# Approximate values from a learned model for known or invented materials (not calculations)

Calculations on Rb2NbBr4F2 (space group P-1) with ML-r2SCAN+rVV10 yield a predicted minimum direct energy gap of 1.3 eV. Calculations on Ca2Cu4InAl3 (space group P-4m2) with ML-r²SCAN yield a 450 nm reflectance of 63 %. With ML-r2SCAN+rVV10, we obtain for monoclinic Na$_{2}$TlTeS (space group P2$_{1}$/m, no. 11) a largest principal value of ω$_{p}$ of 4.7 eV. Calculations on rhombohedral Y$_{2}$WIr$_{3}$ intermetallic (space group R-3m, no. 166) with ML-r²SCAN yield an elastic stiffness constant C$_{11}$ of 358 GPa. Calculations on hexagonal Cr$_{4}$CuC$_{2}$S (space group P-6m2, no. 187) with ML-r²SCAN yield a spin polarization of the current of 8 %. With ML-r²SCAN, we obtain for monoclinic beryllium aluminum tin nitride (BeAl$_{2}$Sn$_{2}$N$_{4}$) (space group P2$_{1}$, no. 4) a cohesion energy calculated with SO coupling of 4.9 eV atom⁻¹. With ML-r²SCAN, we obtain for trigonal MgNi$_{3}$In$_{2}$ intermetallic (space group P-3m1, no. 164) an energy of the lowest plasmon mode of 13 eV. Calculations on orthorhombic scandium rhodium boride (Sc$_{2}$RhB$_{10}$) (space group Pbam, no. 55) with ML-r²SCAN yield a lowest bare plasma energy over all polarisations of 2.5 eV.